Surrogate-model predictions

- monoclinic HfO2, complex of a Lu dopant on a Hf site and a Ni interstitial: ML-predicted DFT-HSE06 binding energy for (Lu_{Hf}-Ni_{i})⁰ formed from Lu_{Hf}⁻ + Ni_{i}⁺ (positive means attraction) 0.43 eV
- 4H-SiC, complex of a Ga dopant on a Si site and a Mn interstitial: ML-DFT-HSE06 (remark: shallow levels aren't counted) (2+/+) level relative to the valence band maximum 0.47 eV